Estimated by a model fitted to DFT

estimated DFT-HSE06 run on diamond cubic elemental silicon [Fd3̄m], P–C defect pair (P_Si–C_Si) (remark: shallow levels aren't counted) finished: transition level ε(−/0) measured down from the CBM = 0.25 eV
ML-estimated DFT-r2SCAN run on BeO [P63mc], Na migration by the vacancy mechanism, wurtzite, on Be's site, paired with a vacancy of Be, charge -3 finished: migration barrier = 2.24 eV
ML-estimated DFT-HSE06 run on alpha-Al2O3 [R-3c], P on Al's site next to Sr on Al's site finished: binding energy Eb (EF at the CBM, > 0 is attractive) = -0.61 eV
estimated DFT-HSE06 run on 4H-carborundum, Li–Ni defect pair (Liᵢ–Ni_C) finished: binding energy Eb (Ni_C²⁻ + Liᵢ⁺ → (Ni_C–Liᵢ)⁻, > 0 is attractive) = 1.85 eV
ML-predicted DFT-HSE06 run on wurtzite gallium mononitride [P6₃mc], Cu–F defect pair (Cuᵢ–F_N) (remark: shallow levels aren't counted) finished: transition level ε(+/3+) measured from the VBM = 1.63 eV
ML-predicted DFT-HSE06 run on HfZrO4 [Pc], vacancy of Zr next to interstitial Cu, an ordered alloy finished: binding energy Eb (Va_Zr⁴⁻ + Cuᵢ²⁺ → (Va_Zr–Cuᵢ)²⁻, > 0 is attractive) = 3.64 eV
ML-estimated DFT-HSE06 run on wurtzite aluminium nitride [P6₃mc], W–Sc defect pair (W_Al–Sc_Al) (remark: shallow levels aren't counted) finished: transition level ε(+/2+) measured from the VBM = 2.44 eV
ML-predicted DFT-HSE06 run on zincblende gallium monoarsenide, Cr–Hf defect pair (Crᵢ–Hf_Ga) finished: binding energy Eb (neutral pair from neutral constituents, > 0 is attractive) = 0.31 eV
ML-estimated DFT-HSE06 run on monoclinic hafnium(IV) oxide, hafnium divacancy (Va_Hf–Va_Hf) (remark: shallow levels aren't counted) finished: transition level ε(3−/2−) measured from the VBM = 2.19 eV
surrogate DFT-HSE06 run on cassiterite (tin(IV) oxide), Ti–C defect pair (Ti_Sn–C_Sn) finished: binding energy Eb (C_Sn⁺ + Ti_Sn⁺ → (C_Sn–Ti_Sn)²⁺, > 0 is attractive) = 0.63 eV
ML-DFT-HSE06 run on bixbyite scandium sesquioxide, Re–F defect pair (Re_Sc–F_O) finished: binding energy Eb (neutral pair from neutral constituents, > 0 is attractive) = 0.74 eV
estimated DFT-HSE06 run on wurtzite ZnO [P63mc], Mo on Zn's site next to interstitial K finished: binding energy Eb (neutral pair from neutral constituents, > 0 is attractive) = -0.14 eV
ML-estimated DFT-HSE06 run on monoclinic InGaZnO₄ (indium gallium zinc oxide) [P2/m], Si–P defect pair (Si_Ga–P_Ga), atomically ordered alloy (remark: shallow levels aren't counted) finished: transition level ε(+/3+) measured from the VBM = 2.58 eV
ML-predicted DFT-HSE06 run on β-gallium sesquioxide, Na–Be defect pair (Naᵢ–Beᵢ) finished: binding energy Eb (neutral pair from neutral constituents, > 0 is attractive) = 0.26 eV
ML-predicted DFT-r2SCAN run on orthorhombic yttrium(III) fluoride, Cr diffusing interstitially, 3+ charge state finished: migration barrier = 1.86 eV
surrogate DFT-HSE06 run on low quartz (silicon(IV) oxide), H–Ga defect pair (Hᵢ–Ga_Si) finished: binding energy Eb (Ga_Si⁻ + Hᵢ⁻ → (Ga_Si–Hᵢ)²⁻, > 0 is attractive) = -0.81 eV
ML-estimated DFT-HSE06 run on 3C-gallium monophosphide, Ti–Nb defect pair (Ti_Ga–Nb_Ga) finished: binding energy Eb (Nb_Ga⁰ + Ti_Ga⁰ → (Nb_Ga–Ti_Ga)⁰, > 0 is attractive) = 0.2 eV
estimated DFT-HSE06 run on diamond-cubic germanium [Fd3̄m], F–B defect pair (Fᵢ–B_Ge) (remark: shallow levels aren't counted) finished: transition level ε(2−/0) measured down from the CBM = 0.17 eV
surrogate DFT-HSE06 run on zincblende indium monophosphide, Mo–As defect pair (Mo_In–As_In) (remark: shallow levels aren't counted) finished: transition level ε(+/2+) measured from the VBM = 0.63 eV
ML-predicted DFT-HSE06 run on zincblende SiGe [F4̄3m], S–P defect pair (S_Si–P_Ge), atomically ordered alloy (remark: shallow levels aren't counted) finished: transition level ε(0/+) measured down from the CBM = 0.18 eV
surrogate DFT-HSE06 run on antiferrodistortive strontium titanium trioxide, vacancy–Br defect pair (Va_Ti–Br_O) finished: binding energy Eb (neutral pair from neutral constituents, > 0 is attractive) = 2.65 eV
ML-DFT-r2SCAN run on LaAlO3 [R-3c], Mo migration by the interstitial mechanism, rhombohedral, charge +2 finished: migration barrier = 1.64 eV
ML-estimated DFT-HSE06 run on monoclinic zirconium(IV) oxide, vacancy–Cd defect pair (Va_Zr–Cd_Zr) finished: binding energy Eb (neutral pair from neutral constituents, > 0 is attractive) = 1.08 eV
surrogate DFT-HSE06 run on hexagonal La2O3 [P-3m1], Ni on La's site next to P on La's site finished: binding energy Eb (Ni_La⁻ + P_La²⁺ → (Ni_La–P_La)⁺, > 0 is attractive) = 0.78 eV